* PbCeTl2Br8 (space group #2): ML-r2SCAN+rVV10 DOS effective mass md* of the conduction band 29 m_0
* C4H14N2O10W2V2 (space group #14): ML-r2SCAN+U+rVV10 DOS effective mass md* of the conduction band 11.0 m_0
* Li2ZrBr6 (space group #148): ML-r2SCAN+rVV10 DOS effective mass md* of the conduction band 9.7 m_0
* Li5TlCl8 (space group #65): ML-r2SCAN+U DOS effective mass md* of the conduction band 0.98 m_0
* KCa(CO3)F (space group P-6m2): ML-r2SCAN DOS effective mass md* of the conduction band 0.64 m_0
* RbScSn2F8 (space group P-1): ML-r2SCAN DOS effective mass md* of the conduction band 1.60 m_0
* Cs3YSc2SiTe7 (space group C2): ML-r2SCAN+rVV10 DOS effective mass md* of the conduction band 1.60 m_0
* Ag4AlRuO6 (space group #5): ML-r2SCAN DOS effective mass md* of the conduction band 2.8 m_0
* K5Mg3SiAs9 (space group #62): ML-r2SCAN+rVV10 DOS effective mass md* of the conduction band 2.24 m_0
* potassium metaphosphate (space group #114): ML-r2SCAN DOS effective mass md* of the conduction band 0.54 m_0
* Pr2W3O8Cr2 (space group #58): ML-r2SCAN DOS effective mass md* of the conduction band 3.1 m_0
* Sr4OSe2S (space group #74): ML-r2SCAN+rVV10 DOS effective mass md* of the conduction band 0.71 m_0